{"formula": "Cs2Rb3Tl10In5S15", "sg": "C2/m", "xc": "ML-r2SCAN+rVV10", "predicted band gap [eV]": 1.7}
{"formula": "K6Li3AlIn2Sb2As4", "sg": "P-1", "xc": "ML-r2SCAN+rVV10", "predicted band gap [eV]": 1.2}